Q: What does ML-r2SCAN shifted to the HSE06 gap give for α-Gd2S3?
A: The zero-frequency electronic birefringence Δn(0) is 0.055.

Task: estimate the ML-r2SCAN+rVV10 shifted to the HSE06 gap result for CsK2LiBr4 (cesium potassium lithium bromide) (Cmcm).
Answer: zero-frequency electronic birefringence Δn(0) 0.0051

Task: estimate the ML-r2SCAN+rVV10 shifted to the HSE06 gap result for K6Pu4MgBi2Au2S14 (P-1).
Answer: zero-frequency electronic birefringence Δn(0) 0.28

Task: estimate the ML-r2SCAN shifted to the HSE06 gap with spin–orbit coupling result for Sr3Ca3P12N16O12 (P-1).
Answer: zero-frequency electronic birefringence Δn(0) 0.050

Q: What does ML-r2SCAN+rVV10 shifted to the HSE06 gap give for CsRbHfSe2S (P21)?
A: The zero-frequency electronic birefringence Δn(0) is 0.109.

Task: estimate the ML-r2SCAN shifted to the HSE06 gap result for LiSr2TaN3F (Pbca).
Answer: zero-frequency electronic birefringence Δn(0) 0.052

Task: estimate the ML-r2SCAN+U+rVV10 shifted to the HSE06 gap result for SF4 (P2_1/c).
Answer: zero-frequency electronic birefringence Δn(0) 0.110

Task: estimate the ML-r2SCAN+rVV10 shifted to the HSE06 gap result for C12H17N4O6P (Pmn2_1).
Answer: zero-frequency electronic birefringence Δn(0) 0.243

Q: What does ML-r2SCAN+U shifted to the HSE06 gap give for Ca2Co2PdPtO8 (Imma)?
A: The zero-frequency electronic birefringence Δn(0) is 0.191.

Task: estimate the ML-r2SCAN+rVV10 shifted to the HSE06 gap result for Ba2YAgSe4 (barium yttrium silver selenide) (P2/m).
Answer: zero-frequency electronic birefringence Δn(0) 0.070

Task: estimate the ML-r2SCAN shifted to the HSE06 gap result for RhCoO(NO4) (Pnma).
Answer: zero-frequency electronic birefringence Δn(0) 0.32

Q: What does ML-r2SCAN+U shifted to the HSE06 gap give for Zn2FeInO5 (zinc iron indium oxide) (Cmc2_1)?
A: The zero-frequency electronic birefringence Δn(0) is 0.044.

Task: estimate the ML-r2SCAN shifted to the HSE06 gap result for Sr2SbO5 (Pnma).
Answer: zero-frequency electronic birefringence Δn(0) 0.33

Q: What does ML-r2SCAN shifted to the HSE06 gap give for Zr3W2N8 (Cmce)?
A: The zero-frequency electronic birefringence Δn(0) is 0.130.

Task: estimate the ML-r2SCAN+rVV10 shifted to the HSE06 gap result for CaBr2 (calcium bromide) (P4_32_12).
Answer: zero-frequency electronic birefringence Δn(0) 0.0064

Q: What does ML-r2SCAN+rVV10 shifted to the HSE06 gap give for C16H15NO2 (P-1)?
A: The zero-frequency electronic birefringence Δn(0) is 0.40.

Q: What does ML-r2SCAN+U+rVV10 shifted to the HSE06 gap give for TiV2O7 (titanium vanadium oxide) (P2_1/c)?
A: The zero-frequency electronic birefringence Δn(0) is 0.035.

Q: What does ML-r2SCAN shifted to the HSE06 gap with spin–orbit coupling give for CaGa4S7 (calcium gallium sulfide) (Pmn2_1)?
A: The zero-frequency electronic birefringence Δn(0) is 0.062.

Q: What does ML-r2SCAN shifted to the HSE06 gap give for K2Zn2Mo3Se12 (potassium zinc molybdenum selenide) (P2_1/c)?
A: The zero-frequency electronic birefringence Δn(0) is 0.121.

Q: What does ML-r2SCAN+rVV10 shifted to the HSE06 gap give for C15H14O5S (P-1)?
A: The zero-frequency electronic birefringence Δn(0) is 0.36.

Q: What does ML-r2SCAN shifted to the HSE06 gap give for NaCuMnF5 (Imma)?
A: The zero-frequency electronic birefringence Δn(0) is 0.139.

Q: What does ML-r2SCAN shifted to the HSE06 gap give for CrMo2TeO12 (P1)?
A: The zero-frequency electronic birefringence Δn(0) is 0.112.

Task: estimate the ML-r2SCAN+rVV10 shifted to the HSE06 gap result for SbPS (P1).
Answer: zero-frequency electronic birefringence Δn(0) 0.45

Task: estimate the ML-r2SCAN shifted to the HSE06 gap result for In(SO3)(OH) (P-1).
Answer: zero-frequency electronic birefringence Δn(0) 0.041